compound; symmetry; system; theory; remark; result
amorphous SiO2/HfO2 stack with an oxide layer whose cations are 50% molybdenum and 50% phosphorus; -; -; ML-r2SCAN; "a learned potential made the glass; this method failed a lab check; the HfO2 is largely crystalline"; threshold shift -0.358 V
body-centered cubic Nb; -; isolated P impurity; ML-r2SCAN; -; heat of solution from its element -1.41 eV
Bi2 Ga5 Pd4; I-4m2, No. 119; -; ML-r2SCAN; -; plasma frequency 4.17 eV
F14 O2 Sr9; P-3, No. 147; -; ML-HSE06; -; electronic permittivity 2.19
amorphous SiTeS (atomic ratio Si:Te:S = 39:20:41); -; -; ML-r2SCAN+rVV10; a learned potential made the glass; density 2.69 g/cm³
GaAs/SiGe (Ge content 78.125%) interface on Si(110); -; -; ML-HSE06+SOC; this method failed a lab check; hole barrier from the first layer into the second -0.33 eV
(0001)-oriented Au2 C1 Zr2 surface; P-3m1, No. 164; -; ML-PBEsol; -; surface energy 0.98 J/m2
Pt2Pd4Al3; Cmce; -; ML-PBEsol; -; shear modulus 61 GPa